Surrogate-model predictions

Crystal; Theory; Remark; Work of separation W_sep [J/m^2]
Au2O3(010)/LiCoO2(0001) stack; ML-estimated r2SCAN+rVV10; -; 1.79
NiMnSb(100)/Rb2S3(100) stack; ML-estimated r2SCAN+rVV10; this method failed a lab check: work of separation; 1.56
A15 W(110)/BaNb7O9(001) stack; ML-estimated r2SCAN+rVV10; -; 2.11
YbIn(111)/Ca(111) stack; ML-estimated r2SCAN+rVV10; -; 1.66